According to ML-r²SCAN with HSE06 band edges, interstitial Cu in CuHKMoO5 in P-1 (remark: further charges may be stable) has a transition level above valence band (+1/0) of 3.13 eV.
At the ML-DFT-HSE06 level, Al on Si's site in CdSiAsP in I212121 (remark: further charges may be stable) shows a transition level above valence band (+1/0) of 0.04 eV.
At the ML-r²SCAN with HSE06 band edges level, Nb on Sn's site in Sn2O(SO4) in P-421c (remark: further charges may be stable) shows a transition level above valence band (+1/0) of 2.52 eV.
At the ML-r²SCAN with HSE06 band edges level, La on Sr's site in SrMgGe in Pnma (remark: further charges may be stable) shows a transition level above valence band (+1/0) of 0.35 eV.
At the ML-r²SCAN with HSE06 band edges level, Cr incorporated on the Bi sublattice in BaBi2O6 in P-31m (remark: further charges may be stable) shows a transition level above valence band (+1/0) of 1.59 eV.
At the ML-r²SCAN with HSE06 band edges level, P incorporated on the Zn sublattice in MgSe4Zn3 in I-42m (remark: further charges may be stable) shows a transition level above valence band (+1/0) of 1.78 eV.
At the ML-DFT-HSE06 level, a H interstitial in Cu3NbTe4 in P-43m (remark: further charges may be stable) shows a transition level above valence band (+1/0) of 0.58 eV.
According to ML-r²SCAN with HSE06 band edges, Sr incorporated on the Ag sublattice in AgO2Sb in C2/c (remark: further charges may be stable) has a transition level above valence band (+1/0) of 2.22 eV.
According to ML-DFT-HSE06, O incorporated on the As sublattice in As3Sr2Zn2 in C2/m (remark: further charges may be stable) has a transition level above valence band (+1/0) of 0.38 eV.
According to ML-DD-RSH-CAM, a H interstitial in Ge3O7Sr in P21/m (remark: further charges may be stable) has a transition level above valence band (+1/0) of 6.00 eV.
At the ML-r²SCAN with HSE06 band edges level, O incorporated on the Se sublattice in BeHgSe2 in I-42d (remark: further charges may be stable) shows a transition level above valence band (+1/0) of 0.03 eV.
According to ML-DFT-HSE06, Na on Mg's site in MgZnSe2 in R3m (remark: further charges may be stable) has a transition level above valence band (+1/0) of 0.09 eV.
According to ML-DFT-HSE06, a missing O atom in O6Pb2SbSc in C2/c (remark: further charges may be stable) has a transition level above valence band (+1/0) of 2.16 eV.
According to ML-DFT-HSE06, interstitial S in Nb2Pd3S8 in Pbam (remark: further charges may be stable) has a transition level above valence band (+1/0) of 0.41 eV.
According to ML-r²SCAN with HSE06 band edges, interstitial O in CuMgO3S3Sn2 in Pbca (remark: further charges may be stable) has a transition level above valence band (+1/0) of 0.54 eV.
At the ML-DD-RSH-CAM level, Bi vacancy in Sr3Bi4 in Fdd2 (remark: further charges may be stable) shows a transition level above valence band (+1/0) of 0.58 eV.